Surrogate-model predictions

{"formula": "A-type La2O3", "case": "C_i-Co_i complex", "xc": "ML-HSE06", "remark": "shallow levels aren't counted", "-2/-3 thermodynamic level (from VBM) [eV]": 4.91}
{"formula": "alpha-quartz SiO2", "case": "interstitial Cu paired with a Cu atom at an interstitial site", "xc": "ML-estimated HSE06", "remark": "shallow levels aren't counted", "transition level above valence band (+3/+2) [eV]": 0.9}
{"formula": "α-SnO", "case": "phosphorus at an oxygen site beside carbon at an oxygen site", "xc": "ML-HSE06", "remark": "shallow levels aren't counted", "+5/+4 level relative to the VBM [eV]": 0.03}
{"formula": "monoclinic HfO2", "case": "Li on the Hf sublattice paired with interstitial F at nearest-neighbour distance", "xc": "estimated HSE06", "remark": "shallow levels aren't counted", "transition level above valence band (-1/-2) [eV]": 1.43}
{"formula": "gallium nitride", "case": "interstitial vanadium complexed with a substitutional strontium impurity at the gallium site", "xc": "ML-predicted HSE", "remark": "shallow levels aren't counted", "transition level above valence band (+1/0) [eV]": 2.61}
{"formula": "wurtzite ZnO", "case": "empty O lattice site paired with one Be atom in place of a host Zn atom at nearest-neighbour distance", "xc": "surrogate HSE06", "remark": "shallow levels aren't counted", "+2/0 level relative to the VBM [eV]": 2.05}
{"formula": "diamond (C)", "case": "Sc on C's site next to interstitial C", "xc": "ML-estimated HSE06", "remark": "shallow levels aren't counted", "transition level above valence band (-1/-2) [eV]": 4.72}
{"formula": "sapphire (Al2O3)", "case": "Hf on Al's site next to S on O's site", "xc": "ML-estimated HSE06", "remark": "shallow levels aren't counted", "thermodynamic charge transition level (+2/+1) from the valence band [eV]": 1.29}
{"formula": "4H-SiC", "case": "Au_Si-Sc_C pair", "xc": "estimated HSE06", "remark": "shallow levels aren't counted", "transition level above valence band (0/-1) [eV]": 1.68}
{"formula": "zinc-blende GaAs", "sg": "F-43m", "case": "nearest-neighbor pair of an arsenic vacancy and arsenic replacing a gallium atom", "xc": "ML-HSE06", "remark": "shallow levels aren't counted", "+2/+1 level, VBM-referenced [eV]": 0.16}
{"formula": "zinc-blende GaP", "case": "complex of Fe occupying one Ga site and an empty P lattice site at nearest-neighbour separation", "xc": "ML-predicted HSE06", "remark": "shallow levels aren't counted", "location of ε(0/-1) above the valence band edge [eV]": 1.38}
{"formula": "zircon (ZrSiO4)", "case": "Be-on-Si substitution and Be substituting for Si side by side", "xc": "ML-HSE06", "remark": "shallow levels aren't counted", "ε(-1/-2) above the valence band maximum [eV]": 1.97}